NiTa3O8 [Cm] / ML-r2SCAN+U / ΔE$_{f}$: -2.78 eV/atom
Ba$_{2}$IrZnGe [P4/nmm] / ML-DFT-r2SCAN / ΔE$_{f}$: -0.49 eV/atom
CaSr$_{2}$Cl$_{6}$ [P2$_{1}$/c] / ML-r2SCAN+rVV10 / ΔE$_{f}$: -2.84 eV/atom
Sr$_{2}$Pd$_{3}$AgBi$_{4}$ [P-4m2] / ML-r2SCAN+rVV10 / ΔE$_{f}$: -0.57 eV/atom